Bi2Te2Se (R-3m), As on Se's site, in the growth that favours it most
functional: ML-r2SCAN+rVV10 with HSE06 band edges
remark: further charges may be stable
formation energy ΔE$_f$ with the Fermi level at the center of the bandgap: 0.52 eV

triclinic SrAg2SnTeS3 (P1, #1), silver-site vacancy (V_Ag), growth conditions most conducive to defect formation
functional: ML-r2SCAN+rVV10 with HSE06 band edges
remark: further charges may be stable
formation energy ΔE$_f$ with the Fermi level at the center of the bandgap: -0.28 eV